CdInPS (R3m), Mg on In's site, in the growth that favours it most by ML-r2SCAN+rVV10 with HSE06 band edges (remark: further charges may be stable) => formation energy with Fermi level in mid gap 1.16 eV
Cu2GaAlTe4 (Pmn2_1, no. 31), Mg interstitial defect by an ML model of the study of a defect (r2SCAN+rVV10, against HSE06's band edges) (remark: further charges may be stable) => defect's formation energy in mid-gap, under the growth that favours it 2.52 eV
Bi4SiSe7 (P-3m1, no. 164), Cu interstitial defect by an ML model of the study of a defect (r2SCAN+rVV10, against HSE06's band edges) (remark: further charges may be stable) => defect's formation energy in mid-gap, under the growth that favours it -0.04 eV
Rb9Sr10Pa5Ag6O30 (C2/m, no. 12), substitutional F impurity at the O site, at the chemical potential limit most favorable to the defect by ML-r2SCAN with HSE06 band edges (remark: further charges may be stable) => formation energy with Fermi level in mid gap 1.31 eV
AgIn3Sb2Te2 (P-4m2, no. 115), O interstitial defect by an ML model of the study of a defect (r2SCAN+rVV10, against HSE06's band edges) (remark: further charges may be stable) => defect's formation energy in mid-gap, under the growth that favours it 1.75 eV
mullite-type Bi2Al4O9, substitutional Co impurity at the Bi site by an ML model of the study of a defect (r2SCAN, against HSE06's band edges) (remark: further charges may be stable) => defect's formation energy in mid-gap, under the growth that favours it 1.74 eV
Ca5VP4 (P1, no. 1), substitutional O impurity at the P site, at the chemical potential limit most favorable to the defect by ML-r2SCAN with HSE06 band edges (remark: further charges may be stable) => formation energy with Fermi level in mid gap 1.19 eV
Ti2Pt2SnSi (Pm), Al on Si's site, in the growth that favours it most by ML-r2SCAN with HSE06 band edges (remark: further charges may be stable) => formation energy with Fermi level in mid gap -0.31 eV